Output of a DFT surrogate for materials that may not exist

compound  method  remark  effective work function [eV]
largely disordered Os3Ca/amorphous Al2O3 interface  ML-r²SCAN  a learned potential made the glass; this method failed a lab check  3.59